Li5Ni2Zn5O12 (No. 8)
functional: ML-r2SCAN+U
bulk modulus: 123 GPa

amorphous Sn66S34 oxide
functional: ML-r2SCAN
remark: a learned potential made the glass
static dielectric constant: 11

amorphous Si64B26P10 oxide
functional: ML-r2SCAN
remark: a learned potential made the glass
static dielectric constant: 3.8

BL SnGa2S4
functional: ML-r2SCAN+rVV10
remark: this method failed a lab check
work of separation: 0.33 J/m²

Rb5InPb8 (No. 166)
functional: ML-HSE06
estimated band gap: 0.5 eV

amorphous Hf26Sb31Te37Se6
functional: ML-r2SCAN with HSE06's shift
remark: a learned potential made the glass; this method failed a lab check
estimated Tauc gap: 1.1 eV

GaAsP (P fraction 0.5625)–InAlP (In fraction 0.5) heterointerface, (001) orientation, at the in-plane lattice constant of InP
functional: ML-HSE06 + SOC
remark: this method failed a lab check
electron barrier from the first layer into the second: 0.2 eV

amorphous Zn72Ge24B4 oxynitride with 14% N
functional: ML-r2SCAN+rVV10
remark: a learned potential made the glass
formation energy: -1.5 eV/atom

Pd6AlSn (No. 123)
functional: ML-r2SCAN
plasma frequency: 4.1 eV

Nb5Si3 on ZnSe(001)
functional: ML-r2SCAN
interface energy: 1.1 J/m²

AgZn2GaSe4 (No. 121), neutral Ag vacancy (V(Ag)), Ag-rich limit
functional: ML-r2SCAN
formation energy: 0.9 eV

TiGeO3 (No. 148)
functional: ML-r2SCAN
estimated band gap: 1.2 eV

TaCd7Au12 (No. 8)
functional: ML-r2SCAN
formation energy: -0.1 eV/atom

Pd2Cu5Cd2(010) surface (No. 65)
functional: ML-r2SCAN
work function: 4.1 eV

amorphous Sb35As22Te43
functional: ML-r2SCAN+rVV10
remark: a learned potential made the glass
Young's modulus: 23 GPa

Ta2MoC2 (No. 160)
functional: ML-r2SCAN
bulk modulus: 295 GPa

ordered LiAlSe0.5S1.5 (No. 5)
functional: ML-r2SCAN
hole mass: 1.4 m_e

K2AgSb (No. 63)
functional: ML-r2SCAN+rVV10
shear modulus: 10 GPa

GeNi2Ru (Immm), Ge and Ni on each other's sites, charge: 0
functional: ML-r2SCAN
energy to exchange two nearby atoms: 1.2 eV

Hf3As(112) surface (No. 139)
functional: ML-r2SCAN
surface energy: 1.6 J/m2

Sn4CoRh2Pd2Ge4H5F (No. 44)
functional: ML-r2SCAN
bulk modulus: 87 GPa

hafnium silicon aluminum oxynitride glass (Hf0.56Si0.27Al0.17O1.144N0.514)
functional: ML-r2SCAN+rVV10
remark: a learned potential made the glass
Young's modulus: 149 GPa

C2/c Pd5B2(100) on R-3m BaTiF6(11-20)
functional: ML-r2SCAN+rVV10 with HSE06 band edges
remark: this method failed a lab check
electron barrier: 0.6 eV

Ti3PtAg2(11-20) surface (No. 164)
functional: ML-r2SCAN
work function: 4.2 eV

CsLaPo2 (No. 166)
functional: ML-r2SCAN+rVV10
hole mass: 0.7 m_e

Mn3Se4 (No. 12)
functional: ML-r2SCAN
formation energy: -0.8 eV/atom

single-layer SnSe2 contacted by AuAl2(111)
functional: ML-r2SCAN+rVV10 with HSE06 band edges
remark: this method failed a lab check
electron barrier: 0.1 eV

cubic BaTe(100) on tetragonal ZrSiS(001)
functional: ML-r2SCAN+rVV10
remark: this method failed a lab check
work of separation: 0.4 J/m²

single-layer PtSe2 contacted by PdTe2
functional: ML-r2SCAN+rVV10 with HSE06 band edges
remark: this method failed a lab check
electron barrier: 0.7 eV

P-4m2 Si3Ge(110) [diamond structure (100)] on C2/c SrAl4O7(110)
functional: ML-r2SCAN+rVV10
remark: this method failed a lab check
work of separation: 1.9 J/m²

NaBeAlS3 (R3m)
functional: ML-r2SCAN
estimated band gap: 3.2 eV

crystalline ZrWC2/a-ZrO2, with 2 O/nm² at the interface
functional: ML-r2SCAN
remark: a learned potential made the glass
unrelaxed work of separation: 3.8 J/m²